ML-DFT (r2SCAN) predicts that Mn4Ir3La3 (F-43m, #216) has a reflectance (650 nm) of 53 %. ML-DFT (r2SCAN) gives Mg5Rh6Ca3 (Immm, #71) a reflectance (650 nm) of 60 %.